# Neural-network predictions for real and hypothetical materials (not simulated directly)

Within ML-r2SCAN, the (100) cubic Zn3Ni surface (Pm-3m, No. 221) is found to have a γ_surf of 1.37 J/m2.

The (100) surface of BaO2 (I4/m) was studied in ML-r2SCAN, where its γ_surf equals 0.35 J/m2.

Within ML-r2SCAN+rVV10, the (100) cubic ordered Ga0.75In0.25Sb surface (P-43m, No. 215) is found to have a γ_surf of 0.75 J/m2.

the (001) monoclinic KScSiS4 surface (P21, No. 4) was studied in ML-r2SCAN, where its γ_surf equals 0.17 J/m2.

the (0001) rhombohedral In9SnSb6Te2 surface (R-3m, No. 166) was studied in ML-r2SCAN, where its γ_surf equals 0.20 J/m2.

the (100) orthorhombic VZn5P3 surface (Amm2, No. 38) was studied in ML-r2SCAN, where its γ_surf equals 0.69 J/m2.

Within ML-r2SCAN, the (001) surface of Zn2Sn3O8 (C2/m) is found to have a γ_surf of 0.89 J/m2.

the (10-10) trigonal Hf2CS2 surface (P-3m1, No. 164) was studied in ML-r2SCAN+rVV10, where its γ_surf equals 1.13 J/m2.

Within ML-r2SCAN, the (121) tetragonal CuGaGe2P4 surface (I-4, No. 82) is found to have a γ_surf of 0.97 J/m2.

Within ML-r2SCAN, the (110) surface of Ra3IF5 (P4/nmm) is found to have a γ_surf of 0.34 J/m2.

Within ML-r2SCAN, the (100) surface of Zn8FeAl3O9N3 (P1) is found to have a γ_surf of 1.32 J/m2.

The (102) surface of LaCu2Si2 (I4/mmm) was studied in ML-r2SCAN+rVV10, where its γ_surf equals 1.60 J/m2.

the (10-10) hexagonal PdIrB surface (P-62m, No. 189) was studied in ML-r2SCAN, where its γ_surf equals 2.00 J/m2.

the (021) monoclinic BaBiZnF7 surface (P21/c, No. 14) was studied in ML-r2SCAN+rVV10, where its γ_surf equals 0.58 J/m2.

Within ML-r2SCAN+D4, the (10-14) rhombohedral Y12MnCoB6 surface (R-3m, No. 166) is found to have a γ_surf of 1.19 J/m2.

the (110) cubic Ti2VMo surface (F-43m, No. 216) was studied in ML-r2SCAN+rVV10, where its γ_surf equals 2.39 J/m2.

Within ML-r2SCAN, the (210) cubic Ca6ThO8 surface (Fm-3m, No. 225) is found to have a γ_surf of 1.09 J/m2.

Within ML-r2SCAN, the (023) monoclinic Hf3Sc3Ta3N7 surface (Cm, No. 8) is found to have a γ_surf of 2.01 J/m2.

Within ML-r2SCAN+rVV10, the (100) orthorhombic silver copper sulfide surface (Cmcm, No. 63) is found to have a γ_surf of 0.47 J/m2.

the (110) cubic NbGe4Ag surface (F-43m, No. 216) was studied in ML-r2SCAN, where its γ_surf equals 0.74 J/m2.

The (001) surface of TiPd2Zn3 (P4mm) was studied in ML-r2SCAN, where its γ_surf equals 1.33 J/m2.

the (20-21) hexagonal EuAgSb surface (P63/mmc, No. 194) was studied in ML-r2SCAN+rVV10, where its γ_surf equals 0.93 J/m2.

Within ML-r2SCAN, the (011) orthorhombic NaLi2P3H6O12 surface (Pna21, No. 33) is found to have a γ_surf of 0.34 J/m2.

Within ML-r2SCAN+rVV10, the (001) orthorhombic CrSI surface (Pmmn, No. 59) is found to have a γ_surf of 0.11 J/m2.

Within ML-r2SCAN, the (10-11) rhombohedral Y2OsC surface (R-3m, No. 166) is found to have a γ_surf of 1.31 J/m2.

Within ML-r2SCAN+rVV10, the (10-1) monoclinic K2MgSe3 surface (Cc, No. 9) is found to have a γ_surf of 0.32 J/m2.

the (110) tetragonal Zr2RuRh surface (P4/mmm, No. 123) was studied in ML-r2SCAN, where its γ_surf equals 1.78 J/m2.

the (010) monoclinic strontium metaniobate surface was studied in ML-r2SCAN, where its γ_surf equals 0.99 J/m2.

Within ML-PBEsol, the (10-14) rhombohedral YZrO2 surface (R-3m, No. 166) is found to have a γ_surf of 1.04 J/m2.

the (01-18) rhombohedral Sr3Ta2O8 surface (R-3m, No. 166) was studied in ML-r2SCAN, where its γ_surf equals 0.71 J/m2.

Within ML-r2SCAN, the (100) cubic SrTiAuSn2 surface (P-43n, No. 218) is found to have a γ_surf of 0.73 J/m2.

Within ML-r2SCAN, the (01-11) trigonal Ce3Mg2Al surface (P-3m1, No. 164) is found to have a γ_surf of 1.01 J/m2.